C20H14N4 (space group P-1), Mg on H's site / ML-r2SCAN with HSE06 band edges (remark: further charges may be stable) / acceptor ionization energy (0/-1): 2.50 eV
La2Pt4As3 (space group I-4m2) / ML-r2SCAN / enthalpy of formation: -1.09 eV atom⁻¹
Ca5Zn (space group C2/m) / ML-r2SCAN / estimated E_gap: 0.00 eV
MgP (space group P-62m), at 300 K / ML-r2SCAN / lattice thermal conductivity κ_l in the absence of isotopic disorder: 7.6 W/(m·K)
BaZnOSe (space group P3m1) / ML-r2SCAN / bulk modulus K: 55 GPa
H₃₃C₃₀N₇ (space group #2) / ML-r2SCAN+rVV10 / enthalpy of formation: -0.01 eV atom⁻¹
Li5V4N8 (space group P-3m1) / ML-HSE06 / estimated E_gap: 0.00 eV
Cu2MnSiS4 (space group I-42m) / ML-r2SCAN+rVV10 / directionally averaged lattice thermal conductivity κ_l at 300 K for a monoisotopic composition (Peierls–Boltzmann equation, r2SCAN): 5.8 W/(m·K)